Rough figures, taken from calculations and perturbed at random

| Compound | Space group | System | Method | Remark | Transition level above valence band (+1/0) [eV] |
|---|---|---|---|---|---|
| monoclinic HfO$_2$ | P2$_1$/c | complex formed by carbon on the oxygen site and a fluorine interstitial | approximate HSE06 | C_O–F_i(+1) can rearrange into a lower defect; C_O–F_i can rearrange into a lower defect | 3.38 |